Estimates from a network trained on simulations for known or invented materials (not calculations).

Calculations on a dilute S solute in Ir in Fm-3m with ML-r²SCAN yield a heat of solution from its element of 2.8 eV.
Calculations on an a-Ti0.7La0.3O1.85/single-layer WS2 gate stack with ML-r²SCAN with hybrid band edges (remark: a learned potential made the glass; this method failed a lab check) yield an electron barrier of 1.2 eV.